Machine-learning estimates for materials that may not exist (not calculations):

Within ML-r²SCAN, Na<sub>9</sub>CaZr<sub>24</sub>P<sub>36</sub> (space group Pm) is found to have a shear modulus G of 48.1 GPa.